Surrogate-model predictions

MgTiO3(0001) (ilmenite type) covered by CuAu(101) was studied in ML-predicted r²SCAN+rVV10 (remark: this method failed a lab check: a work of adhesion's change between two substrates), where its work of separation equals 0.81 J/m².

a Ta(110) [Im-3m]/RbHoSe2(0001) [R-3m] stack was studied in ML-predicted r²SCAN+rVV10 (remark: this method failed a lab check: work of separation), where its work of separation equals 0.28 J/m².

Within ML-predicted r²SCAN+rVV10, a Hf3Te2(001) [I4/mmm]/SrMoO4(001) [I4_1/a] stack (remark: this method failed a lab check: work of separation) is found to have a work of separation of 0.42 J/m².

a Cd(0001) [P6_3/mmc]/IrGe(011) [Pnma] stack was studied in ML-predicted r²SCAN+rVV10, where its work of separation equals 1.65 J/m².

P63/mmc Hf3Al3C5(0001) on P-6m2 WN(10-10) was studied in ML-predicted r²SCAN+rVV10, where its work of separation equals 3.24 J/m².

Within ML-predicted r²SCAN+rVV10, P4/mmm TiAl(110) on P63/mmc Ti(10-11) is found to have a work of separation of 3.93 J/m².

Within ML-predicted r²SCAN+rVV10, Im-3m Li(110) on P63/mmc GaSe(0001) (remark: this method failed a lab check: work of separation) is found to have a work of separation of 0.75 J/m².

Pnma IrGe(101) on I4/m Nb4N5(100) was studied in ML-predicted r²SCAN+rVV10, where its work of separation equals 2.22 J/m².

Within ML-predicted r²SCAN+rVV10, a TiGa3(112) [I4/mmm]/Mo2GaC(0001) [P6_3/mmc] stack is found to have a work of separation of 4.26 J/m².

P63/mmc Nb2AlC(0001) on Pm-3m YbPd(111) was studied in ML-predicted r²SCAN+rVV10, where its work of separation equals 3.58 J/m².

Within ML-predicted r²SCAN+rVV10, an AgGaS2(103) [I-42d]/CuRhO2(11-20) [R-3m] stack is found to have a work of separation of 1.47 J/m².

a V6Si5(011) [Ibam]/TaS2(0001) [P6_3/mmc] stack was studied in ML-predicted r²SCAN+rVV10, where its work of separation equals 1.67 J/m².

Pm-3m MgAu(111) on P-3c1 Mg4Ta2O9(0001) was studied in ML-predicted r²SCAN+rVV10 (remark: this method failed a lab check: work of separation), where its work of separation equals 0.95 J/m².

Mg(0001) on MgSiN2(100) (β-NaFeO2 structure) was studied in ML-predicted r²SCAN+rVV10 (remark: this method failed its lab check), where its work of separation equals 1.48 J/m².

a ScS(100) [Fm-3m]/GaN(100) [F-43m] stack was studied in ML-predicted r²SCAN+rVV10 (remark: this method failed a lab check: work of separation), where its work of separation equals 3.17 J/m².

Within ML-predicted r²SCAN+rVV10, P4/mmm PdHg(111) on Cmcm TiSi2(001) is found to have a work of separation of 2.6 J/m².

Within ML-predicted r²SCAN+rVV10, a Pa(110) [I4/mmm]/ZnSe(110) [F-43m] stack (remark: this method failed a lab check: work of separation) is found to have a work of separation of 1.99 J/m².

a Ru7B3(11-20) [P6_3mc]/TiTc(110) [Pm-3m] stack was studied in ML-predicted r²SCAN+rVV10, where its work of separation equals 5.3 J/m².

Within ML-predicted r²SCAN+rVV10, a CaO(100) [Fm-3m]/ZnSnF6(11-20) [R-3] stack is found to have a work of separation of 0.87 J/m².

Within ML-predicted r²SCAN+rVV10, a RbNdSe2(0001) [R-3m]/GdVO4(100) [I4_1/amd] stack is found to have a work of separation of 0.42 J/m².

Within ML-predicted r²SCAN+rVV10, a HfB2(10-11) [P6/mmm]/SrSnO3(010) [Pnma] stack (remark: this method failed a lab check: work of separation) is found to have a work of separation of 2.67 J/m².

a NbN(10-10) [P-6m2]/BaCu2O2(101) [I4_1/amd] stack was studied in ML-predicted r²SCAN+rVV10 (remark: this method failed a lab check: work of separation), where its work of separation equals 0.87 J/m².

TaN(10−10) (tungsten carbide structure) covered by RuAl(110) was studied in ML-predicted r²SCAN+rVV10 (remark: this method has passed no lab check, and failed one on pairs that react), where its work of separation equals 2.86 J/m².

a Ta2Si(211) [I4/mcm]/KMnF3(111) [Pm-3m] stack was studied in ML-predicted r²SCAN+rVV10 (remark: this method failed a lab check: work of separation), where its work of separation equals 1.85 J/m².